These calculated values have been blurred a little, so none is exact

4H-SiC, As on Si's site next to a vacancy of C | approximate HSE06 | binding energy when E_F lies at the valence band's top -0.44 eV
baddeleyite-type HfO2, substitutional In on the Hf site and the Si_Hf substitutional defect on neighbouring sites | approximate HSE06 | energy gain upon In_Hf(-1) + Si_Hf(0) → In_Hf–Si_Hf(-1) 0.5 eV
crystalline InGaZnO4, with Ga and Zn ordered in rows, first-neighbour pair formed by W substituting for In and substitutional Li on the Zn site | approximate HSE06 | binding energy in the neutral charge state 2.97 eV
Hf0.5Zr0.5O2 in hafnia's polar orthorhombic form, with Hf and Zr in alternate (001) planes, 1NN complex of one Y atom in place of a host Zr atom with the Ga-on-Hf substitution | approximate HSE06 (remark: the host may rearrange around Ga_Hf–Y_Zr(+2); the host may rearrange around Ga_Hf(+1); the host may rearrange around Y_Zr(+1)) | defect-pair binding energy for Ga_Hf(+1) + Y_Zr(+1) → Ga_Hf–Y_Zr(+2) 1.1 eV
wurtzite GaN (P63mc), complex of Ca at a site normally held by Ga and S substituting for N at nearest-neighbour separation | approximate HSE06 | binding energy of the neutral pair 3.3 eV